Estimates, from a fitted model

# ML-estimated band gap [eV]; ML-estimated thermal conductivity [W/(m K)]; ML-estimated characteristic Debye temperature [K]
BaN [C2/m]: 0.54, 1.8, 190
Zn0.84Be0.04Cd0.006Mg0.114Se: 2.85, 3.7, 270
BeCr5AgTeS8: 1.20, 2.0, 320
Rh2PrAg3O6: 1.69, 2.4, 270
YAgS2: 2.59, 1.2, 240
ZrAgYS4 [Imma]: 1.77, 1.4, 250
CuGa0.3In0.7Se2: 1.15, 3.2, 230
Pr(SbS2)2: 1.38, 0.9, 230